Machine-learning estimates for real and hypothetical materials.

We ran ML-r2SCAN+rVV10 with HSE06 band edges on ThCu2P2(0001) deposited on lanthanum oxysulfide (0001) and found that its valence offset (film less substrate) is 1.8 eV.
When Immm RbO(011) on P-3m1 CaI2(0001), fit 2 is calculated with ML-r2SCAN+rVV10 with HSE06 band edges, the valence offset (film less substrate) is 3.2 eV.